Surrogate-model predictions

compound  theory  remark  work of separation [J m-2]
NbAs(101) on TaB2(10-11)  surrogate r²SCAN+rVV10  -  2.3
NaYS2(10-14) on Ag2SO4(011)  surrogate r²SCAN+rVV10  -  1.05
I-42d AgAlSe2(101) on Pnnm RuSb2(110)  surrogate r²SCAN+rVV10  -  0.61
Nb3Ge(100) on cubic BN(100)  surrogate r²SCAN+rVV10  this method failed a lab check: work of separation  4.12
LaSb(100) on LaBi(100)  surrogate r²SCAN+rVV10  -  1.25
Nb3Sn(100) on ilmenite-type CaSnO3(10-14)  surrogate r²SCAN+rVV10  this method failed a lab check: work of separation  2.25
P-6m2 WN(10-10) on P21/c Co2Al9(011)  surrogate r²SCAN+rVV10  -  2
CuAl(10-1) on TiH2(101)  surrogate r²SCAN+rVV10  -  1.87